Rough figures, taken from calculations and perturbed at random.

The table lists the approximate r²SCAN with hybrid band edges hole barrier for the a-Hf2La2O7/Si heterojunction (remark: a learned potential made the glass; this method failed its lab check) as 3.07 eV.
Based on approximate r²SCAN with hybrid band edges, the hole barrier for the a-HfO1.71N0.19/1L WSe2 heterojunction (remark: a learned potential made the glass; this method failed its lab check) is estimated at 2.24 eV.
The predicted hole barrier for orthorhombic Cr3C2(001) deposited on rhombohedral Sb2Te2Se(0001) (remark: this method failed a lab check: a barrier's change between two metals on one substrate), using approximate r²SCAN+rVV10 with HSE06 band edges, is 0.8 eV.
Turning to the NbPt2/AlN(10-10) contact (remark: this method failed its lab check), the approximate r²SCAN with HSE06 band edges hole barrier amounts to 2.56 eV.
For the hole barrier for CaAu5 on GaN(0001) (remark: this method failed its lab check), the approximate r²SCAN with HSE06 band edges value is 1.95 eV.
For the Be/ZnO(0001) contact (remark: this method failed its lab check), approximate r²SCAN with HSE06 band edges gives the hole barrier as 2.57 eV.
With approximate r²SCAN with hybrid band edges, the hole barrier for the a-Sn0.8Hf0.2O2/GaN heterojunction (remark: a learned potential made the glass) is 1.10 eV.
Evaluating the hole barrier for the Cu(100)–1L WSi2N4 interface (remark: this method failed a lab check: a barrier's change between two contacts, against spectra) with approximate r²SCAN+rVV10 with HSE06 band edges gives 1.76 eV.
The hole barrier obtained with approximate r²SCAN with HSE06 band edges for the Ti2Pd3/4H-SiC(000-1) contact (remark: this method failed its lab check) is about 1.37 eV.
In this work, the hole barrier for the ZrN/GaN(10-10) contact (remark: this method failed its lab check) at the approximate r²SCAN with HSE06 band edges level is about 2.7 eV.
Result for the Pt2Si/Ga2AsSb(110) contact (remark: this method failed a lab check: a barrier's change between two contacts on one III–V crystal; this method failed a lab check: a barrier's change between two nitrides or other such compounds on Si or Ge), approximate r²SCAN with HSE06 band edges level, hole barrier: about 0.46 eV.
Checked the approximate r²SCAN with HSE06 band edges hole barrier for largely disordered Cr3Ca on amorphous HfO2 (remark: a learned potential made the glass; doubtful) and got 4.99 eV.
Going by approximate r²SCAN with HSE06 band edges, the hole barrier for the Re2P/GaN(0001) contact (remark: this method failed its lab check) should be about 2.2 eV.
[approximate r²SCAN+rVV10 with HSE06 band edges] The hole barrier for CsCl-type NdHg(111) deposited on trigonal ZrS2(0001) (remark: this method failed a lab check: a barrier's change between two metals on one substrate; 4f levels left out) is about 1.9 eV.
Within the approximate r²SCAN+rVV10 with HSE06 band edges approximation, the hole barrier for orthorhombic CrB(021) deposited on hexagonal K3P(0001) (remark: this method failed a lab check: a barrier's change between two metals on one substrate) takes the value 1.2 eV.
